Machine-learning estimates, not calculations

surrogate r2SCAN+rVV10 predicts that the orthorhombic BaAg2 (112)/C15 PrMg2 (100) interface has a work of separation of 1.54 J m-2. surrogate r2SCAN+rVV10 gives the hexagonal Be (10-10)/CsCl-type TbZn (100) interface a work of separation of 2.9 J m-2.